Machine-learning estimates, not calculations

- diamond cubic Si, missing silicon atom paired with a chromium interstitial: ML-estimated HSE06 binding energy for v_Si(-1) + Cr_i(+1) → v_Si–Cr_i(0) 2.44 eV